A fitted model's guesses:

According to ML-r2SCAN+rVV10, P-6m2 MoC(11-20) on Fdd2 Ba3P4(010) (remark: this method failed a lab check) has a work of interfacial separation of 1.89 J/m2. At the ML-r²SCAN level, CaCdAlGe (Cmcm) shows a formation energy of -0.36 eV per atom. At the ML-r2SCAN+D3 level, amorphous Ga34Ge12Si8S46 (remark: a learned potential made the glass) shows a formation energy of -0.46 eV per atom. At the ML-GGA-PBEsol level, the (10-10) surface of Nb7WSi16 (P3121) shows a surface energy per unit area of 2.35 J/m2. At the ML-r2SCAN+rVV10 level, Zr2SnO6 (I41) shows a predicted Eg of 3.76 eV. At the ML-r²SCAN level, CaAg6Sn2 (P4/mmm) shows an ωp of 5.38 eV. At the ML-HSE06+SOC level, the interface of InxAl1−xAs (x = 0.8125) with InAs1−xPx (x = 0.4375), pseudomorphic on InP(001) (remark: this method failed a lab check) shows a valence band step from InAs0.5625P0.4375 to In0.8125Al0.1875As of 0.08 eV. At the ML-r²SCAN level, the (0001) facet of MgPt2 (P-3m1) shows an E_vac − EF of 5.17 eV.